Predictions of a model fitted to DFT for known or invented materials (not first-principles results).

Within ML-HSEsol, HgCd4S5 (R3m) is found to have a high-frequency dielectric constant of 5.64.